compound  symmetry  theory  predicted Eg [eV]
Hg3CdS4  P-43m  ML-GW (G0W0 from r2SCAN)  0.7